Surrogate-model predictions

Within ML-estimated HSE, Se on Si's site next to interstitial Co in diamond cubic Si (Fd-3m) is found to have a binding energy (positive if they attract) (Se_Si(0) + Co_i(+1) → Se_Si–Co_i(+1)) of 0.56 eV. A Ga vacancy defect adjacent to a S atom occupying a P lattice site in Ga1 P1 was studied in surrogate HSE, where its binding energy (positive if they attract) (between neutral defects) equals 2.82 eV. Within ML-estimated HSE, a N antisite on the O site adjacent to a Ga atom occupying a Si lattice site in N2 O1 Si2 (Cmc2₁) is found to have a binding energy (positive if they attract) (between neutral defects) of 0.91 eV. Within surrogate HSE, a Mg atom occupying a Ga lattice site adjacent to a Hf atom occupying a Ga lattice site in Ga1 N1 is found to have a binding energy (positive if they attract) (Hf_Ga(+1) + Mg_Ga(-1) → Hf_Ga–Mg_Ga(0)) of 0.54 eV. Siᵢ migration in F1 O1 Y1 (R-3m) (rhombohedral, q=+2) was studied in surrogate r²SCAN, where its migration barrier equals 1.62 eV. Within ML-predicted HSE, Mg on Si's site next to P on N's site in beta-Si3N4 (P63/m) is found to have a binding energy (positive if they attract) (Mg_Si(-1) + P_N(0) → Mg_Si–P_N(-1)) of 1.26 eV. Brᵢ migration in Ca1 F2 (Fm-3m) (fluorite-type, q=+1) was studied in ML-r²SCAN, where its migration barrier equals 1.3 eV. A K interstitial defect adjacent to a Zn atom occupying a La lattice site in hexagonal La₂O₃ (P-3m1) was studied in ML-estimated HSE (remark: shallow levels aren't counted), where its transition level above valence band (0/-2) equals 4.65 eV.